Rough figures, taken from calculations and perturbed at random

Q: What does approximate HSE06 give for the Cl_O-Y_Al complex in sapphire (Al2O3)?
A: The +2/+1 thermodynamic level below the CBM is 7.64 eV.

Q: What does approximate HSE06 give for one Nb atom in place of a host Zr atom next to a single Sc atom replacing Zr in m-ZrO2?
A: The -1/-2 thermodynamic level below the CBM is 0.74 eV.